Surrogate-model predictions for possibly hypothetical materials

Formula, Space group, Case, Functional, Remark, Result
"Si₁₋ₓGeₓ (x = 0.90625)/InₓAl₁₋ₓP (x = 0.5) heterojunction, pseudomorphic on GaAs(001)", -, -, ML-HSE06 + SOC, this method failed a lab check, valence-band edge of the first layer above that of the second layer 1.27 eV
cubic AgNiSb (silver nickel antimonide), No. 215, -, ML-r2SCAN, -, predicted band gap 0.00 eV
BaMgGe, P213, at 300 K, ML-r2SCAN, -, lattice thermal conductivity without isotope scattering 2.36 W/(m·K)
hexagonal TaO₂F, No. 187, -, ML-HSE06, -, ion-clamped dielectric constant 3.59
monoclinic Ba₂Pt₂Te (barium platinum telluride), No. 15, -, ML-HSE06, -, predicted band gap 0.21 eV
"amorphous Mo-H (11 at.% H, balance Mo, 3.070 g/cc)", -, -, ML-r2SCAN+rVV10, a learned potential made the glass, energy of formation from the elements 0.50 eV per atom
Mn4B3C, Pm, (103) surface, ML-r2SCAN, -, surface energy σ 2.28 J/m^2
monoclinic Na₄ScTaO₆ (sodium scandium tantalum oxide), No. 14, T/K = 300, ML-r2SCAN, -, lattice thermal conductivity without isotope scattering 3.6 W/(m·K)
hexagonal intermetallic DyPdIn (112̄1), No. 189, -, ML-RPBE, -, RPBE adsorption energy of CH₃ 0.65 eV
orthorhombic CaBi₂SnS₆ (calcium bismuth tin sulfide), No. 62, -, ML-r2SCAN+rVV10, without LO-TO splitting, highest phonon wavenumber at q = 0 (without LO–TO splitting) 338 cm^-1
orthorhombic Ba₁₂Li₂La₃Ta₃Zn₄O₂₉, No. 65, -, ML-r2SCAN+U, -, bulk modulus B 101 GPa
Ni9In2Bi, P4/mmm, -, ML-r2SCAN, -, ΔEf 0.02 eV per atom
amorphous silicon boron magnesium sodium oxide (Si₀.₅₄B₀.₂₁Mg₀.₁₅Na₀.₁O₁.₅₉₅), -, -, ML-r2SCAN+rVV10, a learned potential made the glass, dens. 2.30 g cm⁻³
monolayer PbI2 on Pb(111), -, -, ML-r2SCAN+rVV10 with HSE06 band edges, this method failed a lab check, n-type barrier height -0.30 eV
tetragonal Ra₂ZrS₄ (radium zirconium sulfide), No. 139, -, "ML-HSE06 with spin-orbit coupling where it matters, over all directions", -, electron effective mass m* 0.276 m₀
Ca3Ga7Sn2, R-3m, -, ML-r2SCAN, -, predicted band gap 0.00 eV
cubic Sn, No. 227, dilute solid solution of copper, ML-r2SCAN, -, enthalpy of solution from the pure element 1.29 eV
trigonal intermetallic SrTi₂Ni₃, No. 164, "neutral nickel vacancy (VNi), Ni-rich limit", ML-r2SCAN, -, energy of formation 1.26 eV
CrZr3Se8, R-3m, -, ML-r2SCAN+rVV10, -, bulk modulus B 33.7 GPa
"In₀.₁₂₅Ga₀.₈₇₅As₀.₁₈₇₅Sb₀.₈₁₂₅/InₓAl₁₋ₓAs (x = 0.5625) heterojunction, pseudomorphic on In₀.₈₁₂₅Al₀.₁₈₇₅As(110)", -, -, ML-HSE06 + SOC, this method failed a lab check, valence-band edge of the first layer above that of the second layer 0.83 eV
largely disordered Tc₃Sr/a-ZrO₂, -, -, ML-r2SCAN, a learned potential made the glass; this method failed a lab check, "Φm,eff 3.54 eV"
amorphous silicon aluminum tungsten oxide (Si₀.₇₁Al₀.₁₆W₀.₁₃O₂.₀₅), -, -, ML-r2SCAN+rVV10, a learned potential made the glass, modulus of elasticity in tension 59 GPa
Al(001) on top of orthorhombic perovskite-structured LaScO₃(010), -, -, ML-r2SCAN+rVV10 with HSE06 band edges, -, n-type barrier height 2.15 eV
cubic C(100) on Ta₅N₆(0001), -, -, ML-r2SCAN+rVV10, this method failed a lab check, ideal work of separation 3.89 J/m^2
orthorhombic LiYScAgS₄ (010), No. 26, -, ML-r2SCAN, -, surface energy σ 0.49 J/m^2
rhombohedral CaSnS₂ (calcium tin sulfide), No. 166, -, ML-DD-RSH-CAM, -, predicted band gap 1.86 eV
monoclinic Am₄As₅ (americium arsenide), No. 12, (201) facet, an ML model of the study of adsorption in HSE06 (starting from r2SCAN's structures), -, HSE06 adsorption energy of O -0.28 eV
Mg11Be11Zn4S24, I-4m2, at 300 K, ML-r2SCAN+rVV10, -, lattice thermal conductivity without isotope scattering 11.8 W/(m·K)
trigonal intermetallic Eu₂CoGa₃ (011̄1), No. 164, -, ML-RPBE, -, RPBE-calculated nitrogen adsorption energy ΔE_N* -0.49 eV
triclinic Ca₄La₃LuO₁₀ (calcium lanthanum lutetium oxide), No. 2, "one calcium and one lanthanum atom with their lattice sites swapped, charge: 0", ML-r2SCAN, -, defect formation energy E_form of a closely spaced antisite pair 0.25 eV
AcH₂(111) on Nb₂O₅(100), -, -, ML-r2SCAN+rVV10, this method failed a lab check, ideal work of separation 1.84 J/m^2
cubic intermetallic Ta₃Os, No. 225, -, ML-r2SCAN, -, mean linear CTE at 300 K 5.2 ppm/K